{"formula": "Ti2Cu3 deposited on InGaAs2(001)", "xc": "ML-r²SCAN with HSE06 band edges", "remark": "this method failed a lab check", "Schottky barrier to the conduction band [eV]": -0.16}
{"formula": "Rb2NpCl5", "sg": "P1", "xc": "ML-r²SCAN+rVV10", "electron effective mass m* [mₑ]": 27.7}
{"formula": "Cu3Te2O6F2 homobilayer", "xc": "ML-r²SCAN+rVV10", "remark": "this method failed a lab check", "work of separation W_sep [J/m^2]": 0.462}
{"formula": "C6H5IN2O2", "sg": "P-1", "xc": "ML-hybrid DFT (HSE06)", "predicted electronic band gap [eV]": 3.04}
{"formula": "Y6Cu5Se2O18", "sg": "Cmce", "xc": "ML-PBEsol+U", "high-frequency dielectric constant": 5.90}
{"formula": "Mg2MnVO6", "sg": "P1", "xc": "ML-r²SCAN+U", "elastic shear modulus [GPa]": 88}
{"formula": "Sr6Ir5", "sg": "P-3m1", "xc": "ML-r²SCAN+rVV10", "enthalpy of formation [eV atom⁻¹]": -0.20}
{"formula": "RaCoO3", "sg": "C2/m", "case": "(100) face", "xc": "an ML model of the study of adsorption in HSE06 (starting from r²SCAN's structures)", "ΔE_Cl* (HSE06) [eV]": 0.01}
{"formula": "TiNiGe", "sg": "Pnma", "case": "(210) surface", "xc": "an ML model of the study of adsorption in HSE06 (starting from r²SCAN's structures)", "ΔE_N* (HSE06) [eV]": -0.80}
{"formula": "In0.8125Al0.125Ga0.0625As/AlSb interface, (110) orientation, at the in-plane lattice constant of GaSb", "xc": "ML-HSE06 + SOC", "remark": "this method failed a lab check", "conduction band offset ΔE_c (positive if lower in In0.8125Al0.125Ga0.0625As) [eV]": 1.33}
{"formula": "Ga4SnGeSb4", "sg": "R3m", "case": "temperature: 300", "xc": "ML-r²SCAN+rVV10", "directionally averaged lattice thermal conductivity κ_l at 300 K for a monoisotopic composition (Peierls–Boltzmann equation, r2SCAN) [W/mK]": 24.7}
{"formula": "film of Hg2GeSe4(001) on SrTiO3(100)", "xc": "ML-r²SCAN+rVV10", "remark": "this method failed a lab check", "W_sep [J/m^2]": 0.61}